ML-r2SCAN+rVV10 gives a film of tetragonal pentatungsten trisilicide (101) on trigonal Zr5Te6(11-20), coincidence cell 2 (remark: this method failed a lab check) a work of separation W_sep of 2.6 J/m2. ML-r2SCAN predicts that F4InO12OsTl3U3 (C2/c) has a hole effective mass of 10 m_e.